A fitted model's guesses for possibly hypothetical materials (not simulated directly)

Calculations on BeMn2SnO6 (space group R3) with ML-r²SCAN+U yield a Young's modulus of 203 GPa.

With ML-r²SCAN+rVV10, we obtain for Sr2CoRh (space group R3m) a Young's modulus of 32.6 GPa.

With ML-r²SCAN+rVV10, we obtain for ZrGeTe3S (space group Cmc21) a Young's modulus of 48.3 GPa.

With ML-r2SCAN, we obtain for ordered Hf0.5Ti0.5Zn (space group Fm-3m) a Young's modulus of 143 GPa.

Calculations on Ba2Nd7 (space group P-3m1) with ML-r2SCAN yield a Young's modulus of 30.5 GPa.

With ML-r²SCAN+rVV10, we obtain for TlSn2Cl5 (space group P1) a Young's modulus of 17.6 GPa.

With ML-r²SCAN+U, we obtain for Ca2MnIrO6 (space group P2_1/m) a Young's modulus of 191 GPa.

Calculations on K2BaCaI6 (space group P63/m) with ML-r2SCAN yield a Young's modulus of 14.0 GPa.

With ML-r2SCAN, we obtain for Mg2YO4 (space group I4/mmm) a Young's modulus of 148 GPa.

Calculations on Y2Cu3Zn (space group Fmmm) with ML-r2SCAN yield a Young's modulus of 56 GPa.

With ML-r2SCAN, we obtain for Lu3SiC (space group Cmcm) a Young's modulus of 165 GPa.

With ML-r2SCAN, we obtain for Lu3SbO (space group Pm-3m) a Young's modulus of 82 GPa.

With ML-r2SCAN, we obtain for IrCu2Al4 (space group Cmmm) a Young's modulus of 231 GPa.

With ML-r2SCAN, we obtain for HfCu6Si2 (space group P4/mmm) a Young's modulus of 149 GPa.

With ML-r²SCAN+rVV10, we obtain for SrAu2O3(OH)F (space group Cmcm) a Young's modulus of 69 GPa.

Calculations on LiUO3Cl (space group Imma) with ML-r²SCAN+rVV10 yield a Young's modulus of 59 GPa.

Calculations on Rh3P (space group Pnma) with ML-r2SCAN yield a Young's modulus of 196 GPa.

With ML-r²SCAN+rVV10, we obtain for Ca2GeS4 (space group P2/m) a Young's modulus of 58 GPa.

Calculations on K5LiHf2AsHS5 (space group P-1) with ML-r²SCAN+rVV10 yield a Young's modulus of 44.6 GPa.

Calculations on LiCoAs (space group P4/nmm) with ML-r2SCAN yield a Young's modulus of 99 GPa.

With ML-r2SCAN, we obtain for CrNi2Au (space group Cmcm) a Young's modulus of 165 GPa.

Calculations on YCuGa3 (space group P4/nmm) with ML-r2SCAN yield a Young's modulus of 121 GPa.

Calculations on Li6GeAs (space group Fm-3m) with ML-LDA yield a Young's modulus of 65 GPa.

Calculations on Sc2ZrCu6 (space group P6/mmm) with ML-r2SCAN yield a Young's modulus of 92 GPa.